Crystal  Space group  System  Functional  Remark  Result
Ba2Sc2(B2O5)(BO3)2  C2/c  -  ML-HSE06  -  high-frequency dielectric constant 3.11
RuPSe  P21/c  F-for-Se substitution (F_Se)  ML-r2SCAN with HSE06 band edges  further charges may be stable  (+/0) level relative to the valence band maximum 0.26 eV
AlGaAs (Al content 50%)/ZnSSe (Se content 12.5%) heterojunction, (001) orientation, at the in-plane lattice constant of Si0.78125Ge0.21875  -  -  ML-HSE06 with spin–orbit coupling  this method failed a lab check  valence band offset E_v(Al0.5Ga0.5As) − E_v(ZnS0.875Se0.125) 1.27 eV
InAlS2  Pnma  -  ML-r2SCAN+rVV10  -  m_h* 0.82 m₀
HfTaN3  Pnma  -  ML-r2SCAN  -  m_h* 0.58 m₀
V3B4PdF20  P63/m  -  ML-r2SCAN+U  -  CBM effective mass 16.0 m₀
BaZn2As2  Pnma  Cr-for-Zn substitution (Cr_Zn)  ML-r2SCAN with HSE06 band edges  further charges may be stable  acceptor ionization energy (0/-) 0.35 eV
C2H4AgN3S2  P21/c  -  ML-r2SCAN+rVV10  -  CBM effective mass 2.40 m₀
Rb2SrTi2O6  I4/mmm  -  ML-r2SCAN  -  CBM effective mass 0.83 m₀
SrWON2  P1  C-for-N substitution (C_N)  ML-DD-RSH-CAM  further charges may be stable  acceptor ionization energy (0/-) 0.79 eV
Cs2S  P63/mmc  -  ML-r2SCAN+rVV10  -  CBM effective mass 0.43 m₀
NaSbO3/AgTa0.25Nb0.75O3 on BiSc0.25In0.75O3(001)  -  -  an ML model of a dielectric-dependent hybrid with spin–orbit coupling  this method failed a lab check  valence band offset E_v(NaSbO3) − E_v(AgTa0.25Nb0.75O3) -1.03 eV
Rb3TbAs2  P-3m1  -  ML-evGW0  4f levels left out  estimated E_g 1.68 eV
FeRhAu2  P4mm  -  ML-PBEsol  -  room-temperature resistivity 6.6 micro-ohm cm
Cu2InAlTe4  P-1  I-for-Te substitution (I_Te)  ML-r2SCAN with HSE06 band edges  further charges may be stable  (+/0) level relative to the valence band maximum 1.12 eV
CeSb12Te2Ru5  Pnnm  -  ML-r2SCAN  -  E_form -0.40 eV/atom
Ga2O3(11−20) (corundum structure)/Ce(111) interface  -  -  ML-r2SCAN+rVV10 with HSE06 band edges  -  electron Schottky barrier 0.18 eV
Zn2BiTaO6  Cmc21  (221) facet  ML-r2SCAN  -  γ_surf 0.80 J m-2
Mg3NF3(100) [Pm-3m]/BeO(10-10) [P63mc] heterostructure  -  -  ML-r2SCAN+rVV10 with HSE06 band edges  -  valence band offset E_v(Mg3NF3) − E_v(BeO) 1.59 eV
RbLuCr2O8  C2/m  (001) surface  ML-r2SCAN  -  γ_surf 0.26 J m-2
γ-Mg2SiO4  -  Mn-for-Mg substitution (Mn_Mg)  ML-r2SCAN with HSE06 band edges  further charges may be stable  (+/0) level relative to the valence band maximum 2.81 eV
PdPtB  P-62m  -  ML-r2SCAN  -  plasma energy 5.06 eV
BiSb3O6  Pca21  neutral Bi vacancy (V_Bi), Bi-rich  ML-r2SCAN  -  E_f 4.57 eV
Fe2ZnSn  Fm-3m  (110) surface  ML-r2SCAN  -  r2SCAN-calculated fluorine adsorption energy ΔE_F -0.87 eV